BPTe in P21/c by ML-r2SCAN meta-GGA → m_e* 0.5 m0
Li3H10I3NO3Sn in C2 by ML-r2SCAN+rVV10 → m_e* 0.8 m0
NiRhO2(OH) in Cmc21 by ML-r2SCAN+U → m_e* 1.7 m0
Sr4PdTi3O12 in P-1 by ML-r2SCAN meta-GGA → m_e* 0.5 m0